potassium bromide (110) (Fm-3m)/calcium monophosphide (10-10) (P-62m) | ML-r2SCAN+rVV10 with HSE06 band edges | VBM of the film relative to the substrate: -4.3 eV